Surrogate-model predictions

Within ML-predicted HSE06, C on Hf's site next to interstitial Be in ferroelectric orthorhombic HfO2 (remark: shallow levels aren't counted) is found to have a location of ε(0/-2) above the valence band edge of 4.37 eV.